compound  symmetry  system  theory  remark  result
Ba3Re deposited on amorphous ZrO2  -  -  ML-r2SCAN meta-GGA  a learned potential made the glass; this method failed a lab check  effective work function (EWF) 3.52 eV
C5H11NO2  Pnma  -  ML-r2SCAN+rVV10  -  formation enthalpy -0.37 eV/atom
ordered W0.5Mo0.5B2  Cm  -  ML-r2SCAN meta-GGA  -  plasma energy ħω_p 5.44 eV
film of ZrZn2 on BeTe(001)  -  -  ML-r2SCAN with HSE06 band edges  this method failed a lab check  φBn 1.80 eV
CaF2  P42/mnm  F migration by the interstitial mechanism, charge: -1, path: the easiest  ML-r2SCAN on a learned potential's paths  -  diffusion energy barrier 0.24 eV
amorphous Ge34Ga10In5Te51  -  -  ML-r2SCAN+D3  a learned potential made the glass  formation energy per atom (ΔEf) -0.05 eV/atom
TaSbPCl13  Cmc21  -  ML-r2SCAN+rVV10  -  hole effective mass mh* 8.1 m0
Gd2LiRbS4  Cmcm  -  ML-r2SCAN meta-GGA  -  electronic part of the relative permittivity at the r²SCAN level 4.86
Rh2AuPr  Fm-3m  (210) surface plane  ML-r2SCAN meta-GGA  -  work function 3.46 eV
Cu4Co3Ga2Ti3O14  R-3m  -  ML-r2SCAN meta-GGA  -  high-frequency dielectric constant 6.63
Ag7Pt5  P-3m1  pair of Pt_Ag and Ag_Pt antisite defects, charge: 0  ML-r2SCAN meta-GGA  -  formation energy of a pair of neighbouring anti-site defects 0.15 eV
In0.0625Al0.6875Ga0.25Sb/ZnTe interface on a (001) InAs0.625P0.375 substrate  -  -  ML-HSE06 with spin–orbit coupling  this method failed a lab check  ΔEv (first layer relative to the second layer) 0.59 eV
Bi3NaO4Br2  Amm2  -  ML-r2SCAN meta-GGA  -  conduction-band effective mass 0.46 m0
two-layer Ta2PtS6  -  -  ML-r2SCAN+rVV10  this method failed a lab check  work of adhesion (Wad) 0.342 J m-2
monolayer GaS on As(01-12)  -  -  ML-r2SCAN+rVV10  -  unrelaxed W_sep 0.29 J m-2
Mg3Te2S  Cc  Cl on Te's site  ML-r2SCAN+rVV10 with HSE06 band edges  further charges may be stable  donor level (+/0) above Ev 3.06 eV
Al2SiO5(001) with a CoAl(110) overlayer  -  -  ML-r2SCAN+rVV10 with HSE06 band edges  -  φBn 3.51 eV
CrGe4O6F6  P1  -  ML-r2SCAN+U  -  estimated VBM–CBM gap 1.42 eV
Sn4TaSr7O17F  P-1  -  ML-HSE06 hybrid DFT  -  estimated VBM–CBM gap 4.59 eV
Si3Ge(112) [diamond structure (110)]/MgB9N(0001) heterojunction  -  -  ML-r2SCAN+rVV10 with HSE06 band edges  -  ΔEv (film relative to the substrate) 0.86 eV
Ca78Zr12Y10 amorphous alloy  -  -  ML-r2SCAN meta-GGA  a learned potential made the glass  gravimetric density 2.16 g cm⁻³
Y6CTe3S2  C2/m  (100) surface  ML-r2SCAN meta-GGA  -  work function 2.96 eV
Cu3H31C15SN16  P-1  -  ML-r2SCAN+rVV10  -  hole effective mass mh* 12.8 m0
Be16LaSr7Si16  Pbcm  -  ML-r2SCAN meta-GGA  without LO-TO splitting  maximum zone-center phonon frequency (no LO-TO splitting) 654 cm⁻¹